Estimates, from a fitted model

Each compound, then its ML-estimated stiffness coefficient C12 [GPa]
In$_{2}$Rh$_{3}$ = 139
HgGePd5 = 141
Nb0.7Mo0.3 = 146
C$_{2}$CaMnPt$_{6}$ = 141
TmI2 = 13.1
Mg$_{3}$Ga$_{1.84}$In$_{0.16}$Si$_{3}$O$_{12}$ = 111
V0.7Cr0.3 = 140
Fe2.775Ho0.15Ca0.081Co0.069Ga1.9Si3O12 = 115
Al$_{3}$Gd$_{2}$N$_{5}$ = 107
In0.9Cd0.1 = 34.0
Ho$_{2}$O$_{7}$Zr$_{2}$ = 104
Ba$_{2}$Cl$_{6}$Sn = 16.9
NbCr [Im-3m] = 132
Co0.17Au0.83 [Fm-3m] = 149
PdY = 71
F$_{5}$Sb = 6.3
B$_{2}$CHoPd$_{2}$ = 161
Cr$_{0.54}$Mg$_{0.46}$ = 32.5
Zr$_{0.72}$Tb$_{0.28}$Co$_{2}$ = 113
Rb3SbF6 = 19.4
Cs$_{2}$F$_{6}$Sn = 13.3
Li$_{2}$O$_{0.9}$S$_{0.1}$ = 27.3
SnZn = 39.6
BaCl$_{6}$Si = 15.5